Approximate values from a learned model for real and hypothetical materials (not first-principles results):

ML-r²SCAN+rVV10 with HSE06 band edges run on interface between Rh(001) and CaMoO4(112) finished: Schottky barrier Φ_n = 1.05 eV
an ML model of a dielectric-dependent hybrid + spin-orbit coupling run on β-Al1.5Ga0.5O3/β-Al0.25In0.5Ga1.25O3 heterojunction on β-Ga2O3(001) (remark: this method failed a lab check) finished: valence band discontinuity ΔE_v (positive if higher in β-Al1.5Ga0.5O3) = -0.47 eV
ML-r²SCAN+rVV10 run on SrPdAgSb2 [I-4m2] finished: estimated energy band gap = 0.00 eV
ML-r²SCAN with HSE06 band edges run on YC2 on β-Ga2O3(100) (remark: this method failed a lab check) finished: Schottky barrier Φ_n = 0.04 eV
ML-r²SCAN+U run on Np2O2BrCl [P4mm] finished: bulk modulus K = 57 GPa
ML-r²SCAN+rVV10 run on calcium manganese selenide (CaMnSe2) [P-3m1] (remark: without LO-TO splitting) finished: top zone-centre optical mode = 239 1/cm
ML-r2SCAN meta-GGA run on CoPd2Sb2 [Ibam] finished: intraband plasma frequency = 3.40 eV
ML-HSE06 + spin-orbit coupling run on Si/Si0.75Ge0.25 heterojunction on Ge(110) (remark: this method failed a lab check) finished: valence band discontinuity ΔE_v (positive if higher in Si) = -0.12 eV
ML-r²SCAN+rVV10 with HSE06 band edges run on monolayer ZrS2 on RhTe2 (remark: this method failed a lab check) finished: Schottky barrier Φ_n = 0.31 eV
ML-r²SCAN+rVV10 run on cubic BaF2(111) deposited on orthorhombic NaAlF4(010) (remark: this method failed a lab check) finished: ideal work of separation (W_sep) = 0.40 J/m2
ML-r²SCAN+rVV10 with HSE06 band edges run on cubic CaO(100)/hexagonal WSe2(0001) interface, coincidence cell 2 finished: valence band discontinuity ΔE_v (positive if higher in CaO) = -0.40 eV
ML-r²SCAN+rVV10 with HSE06 band edges run on interface between Pd(111) and anatase-structured TiO2(001) finished: Schottky barrier Φ_n = 0.67 eV
ML-r2SCAN meta-GGA run on glassy Ga29.6Al10.4O60 (remark: a learned potential made the glass) finished: energy of formation (E_form) = -2.47 eV per atom
ML-r²SCAN+rVV10 run on iridium tin antimonide (IrSn2Sb) [I-42d], (101) facet finished: surface energy = 0.84 J/m2
ML-r²SCAN+rVV10 with HSE06 band edges run on film of cubic YH2(111) on orthorhombic SrCaGe(001) (remark: this method failed a lab check) finished: Schottky barrier Φ_n = 0.44 eV
ML-r²SCAN with hybrid band edges run on Ti0.7Ga0.3O1.85 deposited on GaN (remark: a learned potential made the glass; this method failed a lab check) finished: conduction band offset (barrier for electrons) = 0.92 eV
ML-r²SCAN+rVV10 with HSE06 band edges run on Pmmn CuTe(001) on I-42m Cu2ZnGeSe4(001) (remark: this method failed a lab check) finished: Schottky barrier Φ_n = 0.46 eV
ML-r²SCAN+rVV10 run on cubic BAs(110) deposited on cubic LaAlO3(110), coincidence cell 2 (remark: this method failed a lab check) finished: ideal work of separation (W_sep) = 1.59 J/m2
ML-r²SCAN+rVV10 with HSE06 band edges run on I-42m Ag2BaGeS4(100) on Fm-3m PbS(111) finished: valence band discontinuity ΔE_v (positive if higher in Ag2BaGeS4) = -1.12 eV
ML-r2SCAN meta-GGA run on HfO2 covered by crystalline Ti3ZrN4 (remark: a learned potential made the glass; this method failed a lab check) finished: effective work function of the metal on the dielectric = 3.59 eV
ML-r²SCAN+U run on PrCrSnO6 [P-31c] finished: enthalpy of formation = -2.34 eV per atom
ML-r²SCAN+rVV10 run on CuW2Se4Cl2 [P-3m1], (10-12) surface finished: ionization potential = 5.29 eV
ML-r2SCAN meta-GGA run on BiSeSbO6 [Cmc21], at 300 K finished: isotopically pure lattice thermal conductivity = 1.84 W/m-K
ML-r2SCAN meta-GGA run on magnesium chromium telluride (MgCr2Te4) [Fd-3m] finished: static relative permittivity = 13.0